Ba₄Si₃O₁₀ (100) in Cmce, from the bulk band edges by ML-r2SCAN -> E_vac − E_VBM 5.82 eV
KSeH in R3m by ML-r2SCAN+rVV10 -> estimated band gap 3.23 eV
Sr₂LaAsO₆ in Fm3̄m by ML-r2SCAN -> hole mass 2.08 m_e
LiCu(SO4)F in C2/c, (100) surface, from the bulk band edges by ML-HSE06 -> E_vac − E_VBM 8.99 eV
Bi(0001) deposited on NaTaO₃(010) by ML-r2SCAN+rVV10 (remark: this method failed a lab check) -> interface separation energy 0.28 J/m²
CrSi₃₁O₆₄ in C2 by ML-r2SCAN+rVV10 -> bulk modulus K 44.9 GPa
CsNaY₂As₂ in P4mm by ML-HSE06 -> estimated band gap 0.00 eV
Y₂InB₂ in P6̄m2 by ML-r2SCAN -> estimated band gap 0.00 eV
Na₉TlCl₁₀ (041) in Cmmm by ML-r2SCAN+rVV10 -> E_surf 0.32 J/m²
K₃SbSe₃ (111) in P2₁3 by ML-r2SCAN -> E_surf 0.27 J/m²
Sr₅CaO₆ (111) in C2/m, from the bulk band edges by ML-r2SCAN -> E_vac − E_VBM 3.82 eV
amorphous SiO₂/HfO₂ stack with an oxide layer whose cations are 75% scandium and 25% germanium by ML-r2SCAN (remark: a learned potential made the glass; this method failed a lab check; the HfO2 is largely crystalline) -> threshold-voltage change (ΔV_TH) -0.119 V